Output of a DFT surrogate (not calculations)

Calculations on Zr3N4 (space group I-43d) with ML-DFT (r2SCAN) (remark: without LO-TO splitting) yield a highest-frequency Γ mode without LO–TO splitting of 672 1/cm.
Calculations on triclinic Zr3TiSi3SnO16 (space group No. 1) with ML-DFT (r2SCAN) (remark: without LO-TO splitting) yield a highest-frequency Γ mode without LO–TO splitting of 994 1/cm.
With ML-DFT (r2SCAN), we obtain for tetragonal NiGaAlO4 (space group No. 111) (remark: without LO-TO splitting) a highest-frequency Γ mode without LO–TO splitting of 750 1/cm.
With ML-hybrid DFT (HSE06), we obtain for monoclinic TlAlO2(OH)2 (space group No. 7) (remark: without LO-TO splitting) a highest-frequency Γ mode without LO–TO splitting of 3211 1/cm.
With ML-r2SCAN+rVV10, we obtain for triclinic YScS2 (space group No. 1) (remark: without LO-TO splitting) a highest-frequency Γ mode without LO–TO splitting of 342 1/cm.
With ML-r2SCAN+U, we obtain for tetragonal YFe(AsO4)2 (space group No. 119) (remark: without LO-TO splitting) a highest-frequency Γ mode without LO–TO splitting of 917 1/cm.
With ML-DFT (r2SCAN), we obtain for RbOsO3 (space group Pnma) (remark: without LO-TO splitting) a highest-frequency Γ mode without LO–TO splitting of 789 1/cm.
Calculations on monoclinic LuZr2NbO8 (space group No. 5) with ML-DFT (r2SCAN) (remark: without LO-TO splitting) yield a highest-frequency Γ mode without LO–TO splitting of 781 1/cm.
With ML-DFT (r2SCAN), we obtain for ZnNbO3F (space group P31m) (remark: without LO-TO splitting) a highest-frequency Γ mode without LO–TO splitting of 891 1/cm.
Calculations on Ag2CaSnSe4 (space group I-4) with ML-r2SCAN+rVV10 (remark: without LO-TO splitting) yield a highest-frequency Γ mode without LO–TO splitting of 247 1/cm.
Calculations on triclinic SrLa3In6SnAs11 (space group No. 2) with ML-r2SCANh (remark: without LO-TO splitting) yield a highest-frequency Γ mode without LO–TO splitting of 230 1/cm.
With ML-r2SCANh, we obtain for trigonal BaMgGa4O8 (space group No. 162) (remark: without LO-TO splitting) a highest-frequency Γ mode without LO–TO splitting of 829 1/cm.
Calculations on trigonal Pb3MnTa2O6 (space group No. 164) with ML-r2SCAN+U (remark: without LO-TO splitting) yield a highest-frequency Γ mode without LO–TO splitting of 698 1/cm.
With ML-DFT (r2SCAN), we obtain for monoclinic ordered Ge0.5Si0.5As (space group No. 5) (remark: without LO-TO splitting) a highest-frequency Γ mode without LO–TO splitting of 476 1/cm.
With ML-r2SCANh, we obtain for monoclinic SnNb2S6 (space group No. 15) (remark: without LO-TO splitting) a highest-frequency Γ mode without LO–TO splitting of 421 1/cm.
Calculations on hexagonal Fr3Mo2O7Br (space group No. 194) with ML-DFT (r2SCAN) (remark: without LO-TO splitting) yield a highest-frequency Γ mode without LO–TO splitting of 959 1/cm.
With ML-r2SCAN+rVV10, we obtain for KTmZnTe3 (space group Cmcm) (remark: without LO-TO splitting) a highest-frequency Γ mode without LO–TO splitting of 188 1/cm.
Calculations on monoclinic Ba3Ca21Ni8O48 (space group No. 8) with ML-hybrid DFT (HSE06) (remark: without LO-TO splitting) yield a highest-frequency Γ mode without LO–TO splitting of 925 1/cm.
With ML-r2SCAN+U, we obtain for tetragonal PuRuS4 (space group No. 109) (remark: without LO-TO splitting) a highest-frequency Γ mode without LO–TO splitting of 393 1/cm.
Calculations on orthorhombic K2RbAlP2 (space group No. 72) with ML-r2SCAN+rVV10 (remark: without LO-TO splitting) yield a highest-frequency Γ mode without LO–TO splitting of 377 1/cm.
With ML-DFT (r2SCAN), we obtain for triclinic CoLi3 (space group No. 2) (remark: without LO-TO splitting) a highest-frequency Γ mode without LO–TO splitting of 497 1/cm.
Calculations on tetragonal Ca3MgTe4 (space group No. 123) with ML-r2SCAN+rVV10 (remark: without LO-TO splitting) yield a highest-frequency Γ mode without LO–TO splitting of 217 1/cm.
Calculations on monoclinic Tm2MoO6 (space group No. 15) with ML-r2SCANh (remark: without LO-TO splitting) yield a highest-frequency Γ mode without LO–TO splitting of 901 1/cm.
Calculations on Al16Hf7PO39N (space group P1) with ML-DFT (r2SCAN) (remark: without LO-TO splitting) yield a highest-frequency Γ mode without LO–TO splitting of 1036 1/cm.